{"compound": "CeMn2N6", "space_group": "Cmmm", "system": "(111) surface", "method": "ML-DFT (r2SCAN)", "E_vac − E_F [eV]": 4.0}
{"compound": "InF3(01-12) [R-3c] with a Ta(110) [Im-3m] overlayer", "method": "ML-r²SCAN+rVV10 with HSE06 band edges", "remark": "this method failed a lab check", "Φ_Bn [eV]": 0.3}
{"compound": "monoclinic Hf3YGd3GeO14", "space_group": "P2_1/m", "system": "(12-1) surface plane, from the bulk band edges", "method": "ML-DFT (r2SCAN)", "ionization potential (IP) [eV]": 6.8}
{"compound": "La2Te4O11", "space_group": "P63/m", "method": "ML-HSE06, on the structure from r²SCAN", "ion-clamped dielectric constant from the HSE06 hybrid functional": 3.7}
{"compound": "CaSiO3", "space_group": "R-3m", "system": "C on O's site", "method": "ML-r²SCAN with HSE06 band edges", "remark": "further charges may be stable", "(0/−1) defect level above the top of the valence band [eV]": 3.3}
{"compound": "rhombohedral V2Al4Mn2AsN", "space_group": "R-3m", "method": "ML-r²SCAN, quasi-harmonic to first order", "r2SCAN-calculated average linear thermal expansivity at T = 300 K [10⁻⁶/K]": 12}
{"compound": "S34Te23Ti43 glass", "method": "ML-r²SCAN+rVV10", "remark": "a learned potential made the glass", "gravimetric density [g/cm³]": 4.4}
{"compound": "TiCe2N2H", "space_group": "P-3m1", "method": "ML-r²SCAN+rVV10", "E_f [eV atom⁻¹]": -1.4}
{"compound": "triclinic MoCu2O4", "space_group": "P-1", "method": "ML-hybrid DFT (HSE06)", "static relative permittivity": 10}
{"compound": "hexagonal ZrLaC4", "space_group": "P6/mmm", "system": "(0001) surface plane", "method": "ML-DFT (r2SCAN)", "E_vac − E_F [eV]": 2.7}
{"compound": "Al0.79Mg0.21O1.395 glass", "method": "ML-r²SCAN+rVV10", "remark": "a learned potential made the glass", "energy of formation [eV atom⁻¹]": -3.2}
{"compound": "monoclinic Zr5Si2", "space_group": "C2/c", "method": "ML-DFT (r2SCAN)", "estimated VBM–CBM gap [eV]": 0.0}
{"compound": "Cmcm TiSi2(010) on Pnma ScAlO3(001)", "method": "ML-r²SCAN+rVV10", "remark": "this method failed a lab check", "interface separation energy [J/m²]": 2.0}
{"compound": "Hf0.64Ga0.36O1.82 glass", "method": "ML-r²SCAN+rVV10", "remark": "a learned potential made the glass", "energy of formation [eV atom⁻¹]": -3.2}
{"compound": "Zr0.88Ba0.06Hf0.06O1.94 glass", "method": "ML-r²SCAN+rVV10", "remark": "a learned potential made the glass", "energy of formation [eV atom⁻¹]": -3.7}
{"compound": "Ca4La8Mg3N4", "space_group": "P4/nmm", "method": "ML-DFT (PBEsol)", "estimated VBM–CBM gap [eV]": 0.0}
{"compound": "tetragonal V4PdS8", "space_group": "I-4m2", "method": "ML-hybrid DFT (HSE06)", "estimated VBM–CBM gap [eV]": 0.0}
{"compound": "tetragonal Nb5SiSb2", "space_group": "I4/mcm", "system": "single Sb ↔ Si site swap, charge: 0", "method": "ML-r²SCAN+rVV10", "formation energy of a pair of neighbouring anti-site defects [eV]": 1.4}
{"compound": "cubic SrCsH3", "space_group": "Pm-3m", "system": "(111) surface plane", "method": "ML-DFT (r2SCAN)", "surface energy γ [J/m²]": 0.4}
{"compound": "GaAs0.125P0.875/GaP0.625Sb0.375 on AlAs0.8125P0.1875(110)", "method": "ML-HSE06 + spin-orbit coupling", "remark": "this method failed a lab check", "conduction band lineup (second layer measured from the first layer) [eV]": 0.1}
{"compound": "Ti2CrPd", "space_group": "P4/mmm", "system": "(100) surface", "method": "ML-DFT (r2SCAN)", "surface energy γ [J/m²]": 2.1}
{"compound": "orthorhombic C12H12HoKO12", "space_group": "C222_1", "method": "ML-r²SCAN+rVV10", "hole effective mass [m0]": 4}
{"compound": "monoclinic Nb2Ti3Na2O12", "space_group": "C2", "method": "ML-hybrid DFT (HSE06)", "electronic contribution to the dielectric constant": 4.3}
{"compound": "tetragonal HgSn2ZnTl4S8", "space_group": "I-42m", "method": "ML-DFT (r2SCAN)", "electronic contribution to the dielectric constant": 7.5}